* Mn4AlInCu2Se8 (space group I-42m): ML-r2SCAN+U (remark: without LO-TO splitting) highest zone-center phonon frequency 323 cm-1